Values estimated by a neural network (not calculations):

orthorhombic Li2Mn2Al5Rh4 [#62] by ML-r²SCAN -> plasma frequency 2.8 eV
hexagonal SrAuGa [#194] by ML-r²SCAN -> plasma frequency 5.2 eV
orthorhombic Hf3Rh8B6 [#69] by ML-r²SCAN -> plasma frequency 3.1 eV
trigonal Mg12Cu2Te21Pd6 [#164] by ML-r²SCAN -> plasma frequency 2.2 eV
orthorhombic NiBe3 [#51] by ML-r²SCAN -> plasma frequency 5.5 eV
tetragonal SrLa2Pd2 [#127] by ML-r²SCAN -> plasma frequency 2.7 eV
rhombohedral YEr2Sc3Te3C3 [#160] by ML-r2SCAN, from the Fermi surface -> mean plasma frequency 1.7 eV
tetragonal Zr5Ga2Si [#140] by ML-r²SCAN -> plasma frequency 2.4 eV
orthorhombic La2Zr3Sb [#69] by ML-r²SCAN -> plasma frequency 2.3 eV
monoclinic La4GeSAs2 [#10] by ML-r2SCAN+rVV10 -> plasma frequency 1.4 eV
trigonal ordered BaGe1.5Si0.5 [#164] by ML-r2SCAN, from the Fermi surface -> mean plasma frequency 3.1 eV
tetragonal Y3Mg12Cu2Ag [#129] by ML-r²SCAN -> plasma frequency 4.3 eV
tetragonal BaY3Ca2 [#123] by ML-r²SCAN -> plasma frequency 1.8 eV
hexagonal ordered Li3Al0.5In1.5Rh [#183] by ML-r²SCAN -> plasma frequency 5.1 eV
orthorhombic La3Ta8Si2SbN [#63] by ML-r²SCAN -> plasma frequency 2.7 eV
CaLa6Sc7O23 [R3m] by ML-r2SCAN+U -> plasma frequency 0.7 eV
orthorhombic MoIn4 [#65] by ML-r2SCAN, from the Fermi surface -> mean plasma frequency 3.2 eV
tetragonal Pd4CuGaP [#123] by ML-r²SCAN -> plasma frequency 5.1 eV
rhombohedral Hg4Pd2MnAu [#166] by ML-r²SCAN -> plasma frequency 5.9 eV
monoclinic CuSc6S5 [#12] by ML-r²SCAN -> plasma frequency 2.6 eV
monoclinic NbVPt4 [#8] by ML-r²SCAN -> plasma frequency 3.3 eV
monoclinic Y2SnZrN4 [#10] by ML-r²SCAN -> plasma frequency 2.4 eV
tetragonal Ti5CrFe4 [#123] by ML-r²SCAN -> plasma frequency 3.5 eV
Ga5Fe14Si10Ni21 [Cm] by ML-r²SCAN -> plasma frequency 3.2 eV
trigonal ordered Hf0.2Ti0.8Se2 [#164] by ML-r2SCAN+rVV10 -> plasma frequency 1.1 eV
monoclinic V2WPt8 [#12] by ML-r²SCAN -> plasma frequency 2.6 eV
tetragonal ScMnZn5 [#123] by ML-r²SCAN -> plasma frequency 4.0 eV
tetragonal MgMnAl4 [#123] by ML-r²SCAN -> plasma frequency 4.5 eV
orthorhombic Ho2Ni2Al [#65] by ML-r²SCAN -> plasma frequency 4.4 eV
orthorhombic Zn5Sn11 [#71] by ML-r²SCAN -> plasma frequency 7.2 eV
tetragonal TaNi9Al2 [#123] by ML-r²SCAN -> plasma frequency 2.4 eV
hexagonal Ti14Al5Fe9Pd2 [#194] by ML-r²SCAN -> plasma frequency 1.5 eV